amorphous (Ta₂O₅)₀.₆₆₇(GeO₂)₀.₃₃₃
functional: an ML model of a learned potential
ρ: 5.78 g/cm³